Calculated results with some random noise added

## InGaZnO4 (P2/m), nearest-neighbor pair of a N atom occupying an O site and substitutional Li on the Zn sublattice, an ordered alloy
approximate HSE06 results
remark: the host may rearrange around Li_Zn–N_O(+6); Li_Zn–N_O(+6) may not be converged; N_O(+5) may not be converged
binding energy (positive if they attract) (Li_Zn(+1) + N_O(+5) → Li_Zn–N_O(+6)): 0.91 eV

## HfZrO4 (Pc), N on O's site next to a vacancy of O, an ordered alloy
approximate HSE06 results
remark: a level of N_O–v_O may be missing
location of ε(+3/+1) above the valence band edge: 1.76 eV

## wurtzite AlN (P63mc), 1NN complex of a single Li atom replacing Al with one Zn atom in place of a host Al atom
approximate HSE06 results
CBM-referenced depth of ε(-2/-3): 2.65 eV

## diamond cubic Si, Ni at an interstitial site adjacent to Sn occupying one Si site
approximate HSE06 results
remark: Sn_Si–Ni_i(0) is lower with its parts further apart
transition level above valence band (+1/0): 0.35 eV

## diamond, nearest-neighbor pair of S on the C site and N at a C site
approximate HSE06 results
remark: N_C–S_C(-1) has rearranged away from the named sites; N_C–S_C(-2) has rearranged away from the named sites; at or just beyond a band edge in HSE06
(-1/-2) level measured from the valence band maximum: 5.15 eV

## WS2 (P63/mmc), Mg on interstitial sites in charge state +2, bulk 2H
approximate r2SCAN results
energy barrier for diffusion (excluding formation) (within the (0 0 1) plane): 1.14 eV

## In2O3 (Ia-3), F(O) diffusing via V(O) in the +3 charge state, bixbyite
approximate r2SCAN results
remark: The guest and the vacancy have formal charges of one sign, so they may repel, and be kept together only by the definition
energy barrier for diffusion (excluding formation) (in all three dimensions): 0.83 eV

## MgO (Fm-3m), mobile interstitial La in charge state +3, rock-salt
approximate r2SCAN results
remark: In r2SCAN a form with the displaced host atom further from the guest, or the host further rearranged, lies up to 0.9 eV below the lowest compact form; The r2SCAN search in 128 sites also met a path whose top is at only about 2.7 eV
migration barrier (in all three dimensions): 5.52 eV

## wurtzite BeO, mobile interstitial Ag in the +1 charge state
approximate r2SCAN results
remark: In r2SCAN a form with the displaced host atom further from the guest, or the host further rearranged, lies up to 0.2 eV below the lowest compact form
diffusion barrier (within the (0 0 1) plane): 0.68 eV

## diamond-cubic Ge (Fd-3m), C substituting for Ge with a vacancy left by a missing Ge atom as its nearest neighbour
approximate HSE06 results
transition level for 0/-1 relative to the VBM: 0.08 eV

## zinc-blende GaP, complex of Mg on the Ga sublattice and the Zn_Ga substitutional defect at nearest-neighbour separation
approximate HSE06 results
binding energy (positive if they attract) (Mg_Ga(-1) + Zn_Ga(-1) → Mg_Ga–Zn_Ga(-2)): -0.47 eV

## hexagonal La2O3, Si on La's site next to interstitial O
approximate HSE06 results
transition level above valence band (+1/-1): 1.56 eV